Machine-learning estimates, not calculations

* zinc-blende GaAs in No. 216, sulfur diffusing interstitially, q=-2: surrogate DFT-r2SCAN migration barrier 1.05 eV
* theta-Al₂O₃, V_Al–S_O complex: estimated DFT-HSE06 (remark: shallow levels aren't counted) transition level ε(+3/+4) measured from the VBM 0.69 eV